| compound | symmetry | theory | remark | result |
|---|---|---|---|---|
| Rb₂KBiBr₆ (rubidium potassium bismuth bromide) | Fm-3m | ML-HSEsol | - | enthalpy of formation -1.42 eV per atom |
| Mg₂Zn₆CoPd₃Au | Cm | ML-r²SCAN | - | Drude plasma frequency 4.55 eV |
| PbSn₂Cl₆ (lead tin chloride) | P2₁/c | ML-r2SCAN and r2SCAN+rVV10 | - | high-frequency dielectric constant 4.20 |
| C12H11BrO4 | P-1 | ML-r2SCAN+rVV10 | without LO-TO splitting | highest Γ-point phonon frequency 3201 1/cm |
| intermetallic Ti₆TaPd₉ | P4mm | ML-r²SCAN | - | predicted band gap 0.00 eV |
| Mn(OH)Cl | Pnma | ML-r2SCAN+U | - | average electron effective mass 0.42 m_0 |
| NaCo₂F₆ (sodium cobalt fluoride) | P312 | ML-r2SCAN+U | - | valence-band hole effective mass 32.1 m_0 |
| RbK₂VO₄ (rubidium potassium vanadium oxide) | I-42m | ML-r²SCAN | - | predicted band gap 4.29 eV |